Calculated results with some random noise added

When the Zr_Hf-H_i pair in o-HfO2 (space group Pca21) is calculated with approximate HSE06, the pair binding energy at total charge +1 is 0.15 eV.
When a complex of Sn on the Ga site and a vacant Ga site in monoclinic Ga2O3 is calculated with approximate HSE06 (remark: Sn_Ga–v_Ga(+2) can rearrange into a lower defect; the host may rearrange around Sn_Ga–v_Ga(+2); Sn_Ga–v_Ga can rearrange into a lower defect; v_Ga(+2) can rearrange into a lower defect; the host may rearrange around v_Ga(+2); v_Ga can rearrange into a lower defect), the binding energy (positive if they attract) (Fermi level at the host's own trapped hole's level) is 0.3 eV.